compound  functional  remark  Schottky barrier height for electrons [eV]
Ni(100)/SnO monolayer  ML-r2SCAN+rVV10 with HSE06 band edges  this method failed a lab check  1.87